Predictions of a model fitted to DFT for possibly hypothetical materials:

## monoclinic CaAgScS<sub>3</sub> (space group P2<sub>1</sub>/m, no. 11), Ce substitutional on Ca (Ce<sub>Ca</sub>), growth conditions giving the lowest defect formation energy
ML-r²SCAN with HSE06 band edges results
remark: further charges may be stable
formation energy with Fermi level in mid gap: 0.57 eV

## PbPd/a-SiO<sub>2</sub> interface
ML-r2SCAN results
remark: a learned potential made the glass
unrelaxed work of separation: 0.04 J/m²

## SrZr<sub>0.5</sub>Ti<sub>0.5</sub>O<sub>3</sub>/PbHfO<sub>3</sub> heterostructure grown on PbSnO<sub>3</sub>(001)
an ML model of a dielectric-dependent hybrid with spin–orbit coupling results
remark: this method failed a lab check
electron barrier from the first layer into the second: -0.09 eV

## ZrTe<sub>2</sub>–ML PtTe<sub>2</sub> interface
ML-r²SCAN+rVV10 results
unrelaxed work of separation: 0.26 J/m²

## amorphous W80Zr20
ML-r2SCAN results
remark: a learned potential made the glass
density: 15.42 g/cm³

## B<sub>13</sub>C<sub>2</sub>(01-12) deposited on SrMoO<sub>4</sub>(001)
ML-r²SCAN+rVV10 results
remark: this method failed a lab check
work of separation: 2.13 J/m²

## triclinic O<sub>24</sub>H<sub>22</sub>I<sub>6</sub>Se<sub>6</sub> (space group P-1, no. 2)
ML-r²SCAN+rVV10 results
hole mass: 4.3 m_e

## monoclinic SrTiTeO<sub>6</sub> (space group Cc, no. 9)
ML-r²SCAN+U results
predicted band gap: 3.16 eV

## Y<sub>2</sub>C(10-14) deposited on ScF<sub>3</sub>(100)
ML-r²SCAN+rVV10 with HSE06 band edges results
remark: this method failed a lab check
electron barrier: 1.03 eV

## monoclinic gallium(III) selenide (Ga<sub>2</sub>Se<sub>3</sub>) (space group Cc, no. 9), N substitutional on Se (N<sub>Se</sub>), growth conditions giving the lowest defect formation energy
ML-r²SCAN with HSE06 band edges results
remark: further charges may be stable
formation energy with Fermi level in mid gap: 1.62 eV

## rhombohedral MnSi(BO<sub>3</sub>)<sub>2</sub> (space group R-3, no. 148)
ML-r²SCAN+U results
shear modulus: 97 GPa

## (100) tetragonal CuScTeO<sub>6</sub> surface (space group P4<sub>2</sub>nm, no. 102), from the bulk band edges
ML-HSE06 results
ionization potential: 8.82 eV

## orthorhombic barium arsenide (Ba<sub>3</sub>As<sub>2</sub>) (space group Pnma, no. 62)
ML-HSE06 results
electronic permittivity: 8.2

## SiGe (Ge fraction 0.1875)/SiSn (Sn fraction 0.09375) heterostructure grown on Ge(001)
ML-HSE06 with spin–orbit coupling results
remark: this method failed a lab check
hole barrier from the first layer into the second: -0.01 eV

## Ge<sub>19</sub>Se<sub>14</sub>Si<sub>18</sub>Te<sub>49</sub> glass
ML-HSE06 results
remark: a learned potential made the glass
predicted gap without tail states: 1.62 eV

## La2MgIrO6 (space group P21/c)
ML-r2SCAN results
electron effective mass: 6.3 m_e